{"compound": "Y6SnPt2S3", "space_group": "C2/m", "method": "ML-r2SCAN", "formation energy with spin-orbit coupling [eV/atom]": -1.68}
{"compound": "monoclinic Sr2CaCd2Ag2Sb4", "space_group": "Cm", "method": "ML-HSE06", "predicted band gap with spin-orbit coupling [eV]": 0.32}
{"compound": "orthorhombic Ca2Ti3Zn2AgIr", "space_group": "Pmm2", "method": "ML-r2SCAN", "interband ε2 (5 eV)": 6.39}
{"compound": "Pd2InAl3", "space_group": "P-4m2", "method": "ML-r2SCAN", "states at the Fermi level [per eV per atom]": 0.351}
{"compound": "La2Ir2O7", "space_group": "Fd-3m", "method": "ML-r2SCAN", "mean phonon frequency [cm-1]": 325}
{"compound": "tetragonal CaCu6As4", "space_group": "I4/mmm", "method": "ML-r2SCAN", "density [g/cm³]": 6.80}
{"compound": "tetragonal BaCu2Ga", "space_group": "P4/nmm", "method": "ML-r2SCAN", "resistivity times mean free path along best axis [×10⁻¹⁶ Ω m²]": 12.7}
{"compound": "cubic PtRuRhSi", "space_group": "F-43m", "method": "ML-r2SCAN", "absorption of a small sphere in water (700 to 1350 nm) [μm²/μm³]": 4.50}
{"compound": "triclinic LiBi3S5", "space_group": "P-1", "method": "ML-r2SCAN+rVV10", "transverse sound speed [km/s]": 1.76}
{"compound": "Lu5BBr3Cl3", "space_group": "P2/m", "method": "ML-r2SCAN", "permittivity at 633 nm (ε1)": 5.7}
{"compound": "amorphous gallium-iron-niobium-silicon (45 at.% Ga, 30 at.% Fe, 10 at.% Nb and 15 at.% Si)", "method": "ML-r2SCAN", "remark": "a learned potential made the glass", "mean bond length [Å]": 2.640}
{"compound": "rhombohedral BaCaPtGa", "space_group": "R3m", "method": "ML-r2SCAN+rVV10", "absorption of a small sphere in water (400 to 700 nm) [μm²/μm³]": 41.5}